ML-r2SCAN+rVV10 gives non-crystalline 81ZnO·19TiO2 (remark: a learned potential made the glass) a density of 5.23 g/cm³.